Neural-network predictions for real and hypothetical materials.

formula, space group, system, method, result
Pt7Pd3Co2, Cm, -, ML-r2SCAN, A^U 0.53
AlNaRb2F6, R-3m, -, ML-HSE06, refractive index n 1.403
Al2PtNb, P4/mmm, -, ML-r2SCAN, absorptive part of the interband relative permittivity at 5 eV 9.0
InFe4SiGe2Mo4, Pnnm, -, ML-r2SCAN, Fermi-surface rms average of vF 2.32 ×10⁵ m/s
Ba2Cu3AgGe4, P-4m2, -, ML-r2SCAN, R(650 nm) 62.2 %
Au3RhIn4LaCa, P-4m2, -, ML-r2SCAN, product of electrical resistivity ρ and carrier mean free path λ 16.3 ×10⁻¹⁶ Ω m²
beryllium diphosphide, C2/c, "neutral point defect V_{P}, P-rich conditions", ML-r2SCAN, total moment difference (final − initial) 1.02 μB
Sn2Cu2BTe4S, Pmn2_1, -, ML-r2SCAN, maximum longitudinal piezoelectric voltage coefficient 27 mV m/N